None of the values below was calculated or measured; each is a machine-learned estimate of what the named method would yield. Some random noise has been added.

Based on surrogate r2SCAN, the segregation energy per atom (most stable interface position minus a position inside the semiconductor) for an interface between VNi2 and Ge(001) containing the C interstitial (remark: an idealized interface) is estimated at about -3.20 eV.
Checked the surrogate HSE06 binding energy (cost of moving the two defects far apart, all species neutral) for the Co interstitial captured by a vacant O site in HfSiO4 (I41/amd) and got 4.1 eV.
Question: For one C atom in place of a host Si atom at the interface of Si(001) with an overlayer of amorphous ScTaO4 (remark: an idealized interface; a learned potential made the glass), what is the dopant segregation energy (positive if the dopant prefers the semiconductor interior to every interface site) in surrogate r2SCAN? Answer: -1.2 eV.
The relaxed work of separation (cost per unit area of detaching the film, with the impurity on the more favourable face) obtained with surrogate r2SCAN for CuAu(101) bonded to TiSi(210) (FeB structure) with 0.86 ML of Cl in between (remark: not checked against measurements) is 1.1 J/m2.
The short answer is that the surrogate r2SCAN dopant segregation energy (positive if the dopant prefers the semiconductor interior to every interface site) for the Pt_i defect at the interface between alpha-FeSi2 and SiGe(001) (remark: an idealized interface) is -2.1 eV.
The value we adopt for the surrogate HSE06 defect-pair binding energy of a single La atom replacing Ti directly beside the Ag interstitial in rutile TiO2 (remark: all defects neutral) is 3.2 eV.
Evaluating the best-site segregation energy for V3Ge on Si(111) with a single Hf interstitial at the interface (remark: an idealized interface) with surrogate r2SCAN gives about -3.29 eV.
The value we adopt for the surrogate r2SCAN+rVV10 work of separation after relaxation of a film of RuAl(110) on In2O3(110) (bixbyite structure) with 4.1 atoms of B per square nanometre at the interface (remark: this method failed a lab check: a work of adhesion's change between two substrates) is 3.1 J/m2.
What does surrogate HSE06 give for the interstitial detachment energy (cost of moving the added interstitial far from the cluster, all species neutral) of Na at an interstitial site trapped by a single Se3V defect in silicon? 2.3 eV.
The segregation energy (best interface site versus semiconductor bulk, negative values favour pile-up) for an interstitial Nb atom located at the SiGe(001)/TaNi2 boundary (remark: an idealized interface), according to surrogate r2SCAN, is about -2.8 eV.
